These notes report only estimates from a machine-learned model of what the named methods would give, not calculations or measurements. Some random noise has been added.

The solute segregation energy (energy with the dopant at its preferred interface site less that with it in the semiconductor) that ML-estimated r²SCAN assigns to an interstitial Ni atom at the boundary between Ge(111) and a film of NiGe (remark: an idealized interface) is -1.83 eV.
System: the S_Si substitutional defect at an interface site in the ZrGe/SiGe(001) stack (remark: an idealized interface); functional: ML-estimated r²SCAN; segregation energy (dopant energy at the best interface site minus that inside the semiconductor): -2.44 eV.
Here the segregation energy (best interface site versus semiconductor bulk, negative values favour pile-up) for interstitial Zn at the interface between GdSi2 and Ge(001) (remark: an idealized interface) is given by ML-estimated r²SCAN as -2.24 eV.
Within the ML-estimated r²SCAN approximation, the interface segregation energy for an interstitial Ag atom in the interfacial region of Pt3Si/SiGe(110) (remark: an idealized interface) takes the value -3.0 eV.
The short answer is that the ML-estimated r²SCAN interfacial segregation energy for Te occupying one Si site in the interfacial region of PtSi/SiGe(110) (remark: an idealized interface) is -1.9 eV.
Checked the ML-estimated r²SCAN best-site segregation energy (interface minus semiconductor interior) for one O atom in an interstitial position in the interfacial region of Pt/Ge(110) (remark: an idealized interface) and got -0.5 eV.
